Estimated by a model fitted to DFT

Within estimated r2SCAN+rVV10, a film of Pm-3m FeCo(110) on Pnma SrZrO3(001) (remark: this method failed a lab check: work of separation) is found to have a work of separation (WoS) of 1.7 J/m².
a film of I41md NbAs(001) on I4/mcm Nb5Ge3(110) was studied in estimated r2SCAN+rVV10, where its work of separation (WoS) equals 4.5 J/m².
Within estimated r2SCAN+rVV10, a film of Fm-3m ZrO2(111) on I4/mmm Ba3In2O6(001) is found to have a work of separation (WoS) of 0.9 J/m².
a film of Im-3m Mo(110) on F-43m GaP(111)A was studied in estimated r2SCAN+rVV10 (remark: this method failed a lab check: work of separation), where its work of separation (WoS) equals 2.7 J/m².
Within estimated r2SCAN+rVV10, a film of C2/m NbTe2(20-1) on Im-3m Nb(110) is found to have a work of separation (WoS) of 2 J/m².
a film of Fm-3m Th(100) on Fd-3m LaRu2(110) was studied in estimated r2SCAN+rVV10, where its work of separation (WoS) equals 3.7 J/m².
a film of Im-3m Nb(100) on P6/mmm CoSn(20-21) was studied in estimated r2SCAN+rVV10, where its work of separation (WoS) equals 3.4 J/m².
a film of Pm-3n Mo3Ge(100) on Fm-3m HoS(100) was studied in estimated r2SCAN+rVV10, where its work of separation (WoS) equals 2 J/m².
a film of Fm-3m Xe(111) on F-43m TmNiSb(110) was studied in estimated r2SCAN+rVV10, where its work of separation (WoS) equals 0.3 J/m².
Within estimated r2SCAN+rVV10, a film of Fm-3m Li3Sb(100) on P21/c Ba3P14(010) is found to have a work of separation (WoS) of 0.6 J/m².
Within estimated r2SCAN+rVV10, a film of P63/mmc Sc2O2S(0001) on Pnma MoO3(100) is found to have a work of separation (WoS) of 0.4 J/m².
Fm-3m Au(111) on Fd-3m PrPt2(110) was studied in estimated r2SCAN+rVV10, where its work of separation (WoS) equals 2.7 J/m².
Within estimated r2SCAN+rVV10, a film of Pnma PtGe(001) on Amm2 BaTiO3(100) (remark: this method failed a lab check: work of separation) is found to have a work of separation (WoS) of 1.2 J/m².
a film of P63/mcm Y5Ge3(0001) on Im-3m V(111) was studied in estimated r2SCAN+rVV10, where its work of separation (WoS) equals 2.9 J/m².
a film of I41/amd WB(112) on P4/nmm SnO(001) was studied in estimated r2SCAN+rVV10 (remark: this method failed a lab check: work of separation), where its work of separation (WoS) equals 1.2 J/m².
Within estimated r2SCAN+rVV10, CoAl(110) on a Ta2C(01−12) substrate (remark: this method has passed no lab check, and failed one on pairs that react) is found to have an interfacial cleavage energy of 3.6 J/m².
a film of P42/mnm IrO2(101) on P-6m2 ZrTe(10-11) was studied in estimated r2SCAN+rVV10, where its work of separation (WoS) equals 4.2 J/m².
Within estimated r2SCAN+rVV10, a film of I41md TaAs(101) on Cmcm CaPtO3(001) (remark: this method failed a lab check: work of separation) is found to have a work of separation (WoS) of 1.6 J/m².
Within estimated r2SCAN+rVV10, a film of Cmcm ZrSi2(001) on Pm-3m Sr3SnO(100) is found to have a work of separation (WoS) of 1.5 J/m².
Within estimated r2SCAN+rVV10, CuPd(110) on a TiSi(001) substrate (remark: this method has passed no lab check, and failed one on pairs that react) is found to have an interfacial cleavage energy of 3.7 J/m².
Within estimated r2SCAN+rVV10, a film of Fd-3m NdMg2(110) on R-3m RbDyO2(0001) (remark: this method failed a lab check: work of separation) is found to have a work of separation (WoS) of 0.3 J/m².
a film of Cmcm YGe(010) on P-3m1 PtTe2(0001) was studied in estimated r2SCAN+rVV10, where its work of separation (WoS) equals 1.3 J/m².
Within estimated r2SCAN+rVV10, a film of Pm-3m Ca3BiN(100) on Fm-3m CdO(100) is found to have a work of separation (WoS) of 1.3 J/m².
Within estimated r2SCAN+rVV10, a film of Cmcm YGe(001) on Cmcm HfSi2(010) is found to have a work of separation (WoS) of 2.2 J/m².